Rough figures, taken from calculations and perturbed at random.

Our approximate DFT-HSE06 estimate of the binding energy (positive if they attract) (C_O(+6) + F_O(+1) → C_O–F_O(+7)) for the F_O–C_O center in alpha-aluminum oxide (R-3c) (remark: C_O–F_O(+7) has rearranged away from the named sites; C_O–F_O(+7) may not be converged; C_O(+6) may not be converged) is about -1.7 eV.
Checked the approximate DFT-r2SCAN binding energy (positive if they attract) (Ca_Hf(-2) + Cu_i(-1) → Ca_Hf–Cu_i(-3)) for the Cu_i–Ca_Hf center in m-hafnia and got -0.1 eV.
In the approximate DFT-r2SCAN description of the Vac_Sc–Si_Sc center in cubic scandia (Ia-3), the binding energy (positive if they attract) (Si_Sc(+1) + v_Sc(-3) → Si_Sc–v_Sc(-2)) is 1.4 eV.
System: the C_i–B_Si center in 4H-silicon carbide (P63mc); functional: approximate DFT-r2SCAN; binding energy (positive if they attract) (B_Si(-1) + C_i(+1) → B_Si–C_i(0)): about 3.25 eV.
Within approximate DFT-HSE06, the binding energy (positive if they attract) (v_O(+2) + v_Ti(-4) → v_O–v_Ti(-2)) for a vacancy of O next to a vacancy of Ti in anatase TiO2 (I41/amd) comes to about 1.53 eV.
Going by approximate PBE0, the binding energy (positive if they attract) (N_O(+1) + v_O(+2) → N_O–v_O(+3)) for the Vac_O–N_O center in tetragonal hafnium silicate (I41/amd) should be about -0.43 eV.
For C on Si's site next to Ti on Si's site in beta-Si3N4 (P63/m), the approximate DFT-HSE06 binding energy (positive if they attract) (C_Si(-2) + Ti_Si(-1) → C_Si–Ti_Si(-3)) is about -0.08 eV.
For the Vac_O–F_O center in monoclinic zirconium dioxide (P21/c), the binding energy (positive if they attract) (Fermi level at the conduction band's bottom) expected from approximate DFT-HSE06 is 0.08 eV.
The binding energy (positive if they attract) (Hf_In(+1) + Mg_Zn(0) → Hf_In–Mg_Zn(+1)) that approximate DFT-r2SCAN assigns to the Mg_Zn–Hf_In center in monoclinic IGZO (P2/m, ordered alloy structure) is 0.1 eV.
When the P_Si–C_Si center in 4H-silicon carbide is treated with approximate DFT-HSE06, the binding energy (positive if they attract) (Fermi level at the conduction band's bottom) is 0.35 eV.
In approximate DFT-r2SCAN, the binding energy (positive if they attract) (C_O(+6) + N_O(+1) → C_O–N_O(+7)) associated with the N_O–C_O center in monoclinic hafnia (P21/c) (remark: C_O–N_O(+7) may not be converged; the host may rearrange around C_O(+6); C_O(+6) may not be converged; a level of C_O–N_O may be missing) is about 0.3 eV.
Modelling the Li_Mg–Li_Mg center in rock-salt magnesium oxide with approximate DFT-HSE06, one finds that the binding energy (positive if they attract) (Li_Mg(-1) + Li_Mg(0) → Li_Mg–Li_Mg(-1)) is about -0.33 eV.
In this work, the binding energy (positive if they attract) (Fermi level at the valence band's top) for Al on Si's site next to Ge on Si's site in diamond cubic Si (Fd-3m) at the approximate DFT-HSE06 level is -0.07 eV.
We report the approximate DFT-HSE06 binding energy (positive if they attract) (C_Ga(+1) + v_N(+1) → C_Ga–v_N(+2)) for C on Ga's site next to a vacancy of N in wurtzite GaN (P63mc) (remark: C_Ga–v_N can rearrange into a lower defect) as 0.90 eV.
Within approximate PBE0, the binding energy (positive if they attract) (Mo_In(+1) + Zr_In(+1) → Mo_In–Zr_In(+2)) for the Zr_In–Mo_In center in c-indium(III) oxide comes to -0.05 eV.
With approximate DFT-HSE06, the binding energy (positive if they attract) (W_Hf(-4) + O_i(-2) → W_Hf–O_i(-6)) for W on Hf's site next to interstitial O in HfZrO4 (Pc, an ordered alloy) (remark: W_Hf–O_i(-6) may not be converged; some electrons of W_Hf–O_i(-6) may be the host's own; some electrons of W_Hf(-4) may be the host's own) is 0.1 eV.
Turning to the Li_Al–Li_Al center in wurtzite aluminum nitride (remark: Li_Al–Li_Al(-4) may not be converged; Li_Al–Li_Al can rearrange into a lower defect), the approximate DFT-HSE06 binding energy (positive if they attract) (Li_Al(-2) + Li_Al(-2) → Li_Al–Li_Al(-4)) amounts to about -2.54 eV.
